| Crystal | Symmetry | Functional | Vibrational free energy (600 K) [meV/atom] |
|---|---|---|---|
| K2Cr2O7 | C2/m | ML-r²SCAN | -79 |
| Ti3Ni4As4 | I-42m | ML-r²SCAN | -109 |
| Tl4ZrS4 | Im-3m | ML-r²SCAN | -246 |
| Cs2(NH3)4CrO4 | P-421c | ML-r²SCAN+rVV10 | 99 |
| K2Sn4H12Ir2Pd | P41 | ML-r²SCAN+rVV10 | 4 |
| Cs6Zn2GeSb3P | R-3m | ML-r²SCAN+rVV10 | -273 |
| MgCeF5 | C2/c | ML-r²SCAN+U | -94 |
| Sr16Ge15VO48 | Fm-3m | ML-r²SCAN | -49 |
| CaSnP2Se8 | P-3 | ML-r²SCAN+rVV10 | -182 |
| Mg3Nb2O8 | Cmce | ML-r²SCAN | -26 |
| BiI2Cl | C2/m | ML-r²SCAN+rVV10 | -273 |
| layered perovskite Sr2Nb2O7 | Cmc21 | ML-r²SCAN | -64 |
| K3Ti2Br9 | Cmc21 | ML-r²SCAN+U+rVV10 | -235 |
| Nb(C4H4N2)(NO2) | C2/c | ML-r²SCAN+rVV10 | 101 |
| SrInAlTe4 | P4/nbm | ML-r²SCAN+rVV10 | -220 |
| Ba6Si2TeS6O2 | P21/c | ML-r²SCAN+rVV10 | -154 |
| La2YWO3N3 | P1 | ML-r²SCAN | -71 |
| MgSi2C2 | P-6m2 | ML-r²SCAN | 11 |
| Na8GeP4 | Fd-3m | ML-r²SCAN | -151 |
| Ca2BiGaS5 | Cmc21 | ML-r²SCAN+rVV10 | -145 |
| Cs3Ti2Cl9 | Cmc21 | ML-r²SCAN+U+rVV10 | -194 |
| KHoP4O12 | C2/c | ML-r²SCAN | -7 |
| MnCu2InTe4 | P-3m1 | ML-r²SCAN | -229 |
| CuSiO3 | P4/m | ML-r²SCAN+U | -10 |